| formula | method | remark | conduction band offset (NaTaO3 relative to KNbO3) [eV] |
|---|---|---|---|
| potassium niobate/sodium tantalate, strained to AgTa0.25Sb0.75O3 (001) | an ML model of a dielectric-dependent hybrid + SOC | this method failed a lab check | 1.14 |